{"formula": "CsYO4", "sg": "I41/a", "xc": "ML-r2SCAN meta-GGA", "electron effective mass [electron masses]": 1.33}
{"formula": "Ag2Cr2PS6", "sg": "C2/m", "xc": "ML-r2SCAN meta-GGA", "electron effective mass [electron masses]": 3.7}